tetragonal TiMg₃Se₅ in #115; ML-r2SCAN+rVV10; static dielectric constant: 11